Machine-learning estimates, not calculations

compound  method  remark  ideal work of separation [J/m^2]
CeO₂(111) (fluorite type) with a CuAu(101) overlayer  surrogate r2SCAN+rVV10  this method failed a lab check: a work of adhesion's change between two substrates  1.03
P6₃/mmc YSF(0001) with a P6/mmm ScB₂(0001) overlayer  surrogate r2SCAN+rVV10  this method failed a lab check: work of separation  1.42
Cmc2₁ Si₂N₂O(110) with a P4₂/mnm MgSb₂O₆(101) overlayer  surrogate r2SCAN+rVV10  -  2.21
P-6m2 WC(10-10) on F-43m AlSb(100)  surrogate r2SCAN+rVV10  this method failed a lab check: work of separation  2.49